{"formula": "LiAg4AsWO8", "sg": "Pnma", "xc": "ML-r2SCAN shifted to the HSE06 gap", "coefficient of direct absorption for 589 nm light [per μm]": 0.1}
{"formula": "LiTlCdO3", "sg": "P21/m", "xc": "ML-r²SCAN", "energy offset between the first and second valence bands [eV]": 0.016}